Estimated by a model fitted to DFT

surrogate HSE06 hybrid DFT gives O-site Br neighboring Hf-site Mo (Br$_{O}$–Mo$_{Hf}$) in HfO$_2$ (hafnium oxide) (Pca2$_1$) a binding energy E$_b$ for neutral pair from neutral constituents (isolated defects minus complex) of 1.62 eV.
estimated HSE06 hybrid DFT gives Si-site Be neighboring Si-site Sb (Be$_{Si}$–Sb$_{Si}$) in zinc-blende silicon carbide a binding energy E$_b$ for Be$_{Si}^{0}$ + Sb$_{Si}^{1+}$ ⇌ (Be$_{Si}$-Sb$_{Si}$)$^{1+}$ (isolated defects minus complex) of 0.18 eV.